Predictions of a model fitted to DFT for possibly hypothetical materials (not first-principles results)

N at an interstitial site in ordered Mg0.2Hg0.8S (I-4m2) was studied in an ML model of the study of a defect (r2SCAN+rVV10, against HSE06's band edges) (remark: further charges may be stable), where its ΔH_f of the defect at E_F = E_VBM + E_g/2 in its most favorable growth limit equals 3.45 eV. A C substitutional on P in Au3Sn2Si3P6 (I-43m) (growth conditions most conducive to defect formation) was studied in ML-r2SCAN with HSE06 band edges (remark: further charges may be stable), where its defect formation energy E^f for a mid-gap Fermi level equals 1.69 eV. Within ML-r2SCAN with HSE06 band edges, a Ca-on-Ti antisite defect in Ca4TiAs4 (calcium titanium arsenide) (P-43n) (growth conditions most conducive to defect formation) (remark: further charges may be stable) is found to have a defect formation energy E^f for a mid-gap Fermi level of 1.83 eV. Within an ML model of the study of a defect (r2SCAN, against HSE06's band edges), Ag at an interstitial site in ordered In0.5Ga1.5O3 (P-1) (remark: further charges may be stable) is found to have a ΔH_f of the defect at E_F = E_VBM + E_g/2 in its most favorable growth limit of 2.80 eV. A Ce substitutional on Mg in Mg9In6Cu4Si9P2O45 (C2/c) (growth conditions most conducive to defect formation) was studied in ML-r2SCAN with HSE06 band edges (remark: further charges may be stable), where its defect formation energy E^f for a mid-gap Fermi level equals 1.64 eV. A Ti substitutional on Se in ordered GeSe0.5S0.5 (Pmc21) (growth conditions most conducive to defect formation) was studied in ML-r2SCAN+rVV10 with HSE06 band edges (remark: further charges may be stable), where its defect formation energy E^f for a mid-gap Fermi level equals 2.81 eV. Within ML-r2SCAN with HSE06 band edges, Ta on P's site in Ca2CuZn2P3 (P63/mmc) (in the growth that favours it most) (remark: further charges may be stable) is found to have a defect formation energy E^f for a mid-gap Fermi level of 3.72 eV. A Ni substitutional on Cd in ZnCd2Se2S (Cmc21) (growth conditions most conducive to defect formation) was studied in ML-r2SCAN+rVV10 with HSE06 band edges (remark: further charges may be stable), where its defect formation energy E^f for a mid-gap Fermi level equals 0.58 eV.